Estimates for ideal, clean interfaces

ML-r2SCAN+rVV10 predicts that Fm-3m SrF2(111) on I41/a SrWO4(101) has a work of separation W$_{sep}$ of 0.5 J/m^2.
ML-r2SCAN+rVV10 gives a film of Mo$_{2}$GaC(0001) on Sr$_{2}$PdO$_{3}$(001) (remark: this method failed a lab check: work of separation) a work of separation W$_{sep}$ of 1.7 J/m^2.
ML-r2SCAN+rVV10 predicts that Pnnm CuSe2(010) on I4/mmm WSi2(001) has a work of separation W$_{sep}$ of 1.4 J/m^2.
ML-r2SCAN+rVV10 predicts that Im-3m Na(110) on Pm-3m VRh3(111) has a work of separation W$_{sep}$ of 1.6 J/m^2.
ML-r2SCAN+rVV10 predicts that Fm-3m Ni(111) on P6/mmm LaGa2(0001) has a work of separation W$_{sep}$ of 3.7 J/m^2.
ML-r2SCAN+rVV10 gives a film of δ-NbN(100) on Zr$_{3}$Ge(100) a work of separation W$_{sep}$ of 2.7 J/m^2.
ML-r2SCAN+rVV10 predicts that a film of YSi(010) on Ru(10-11) has a work of separation W$_{sep}$ of 3.1 J/m^2.
ML-r2SCAN+rVV10 gives a film of ScAs(100) on BaSiO$_{3}$(001) (remark: this method failed a lab check: work of separation) a work of separation W$_{sep}$ of 0.8 J/m^2.
ML-r2SCAN+rVV10 gives a film of ScNi$_{2}$(111) on NbO(110) a work of separation W$_{sep}$ of 2.3 J/m^2.
ML-r2SCAN+rVV10 gives Au(001) deposited on W5Si3-type W$_{5}$Si$_{3}$(101) (remark: this method has passed no lab check, and failed one on pairs that react) a work of separation W$_{sep}$ of 3 J/m^2.
ML-r2SCAN+rVV10 predicts that a film of FePt(100) on Ir(111) has a work of separation W$_{sep}$ of 4.7 J/m^2.
ML-r2SCAN+rVV10 gives a film of MoP(10-11) on NbAu$_{2}$(10-10) a work of separation W$_{sep}$ of 4.3 J/m^2.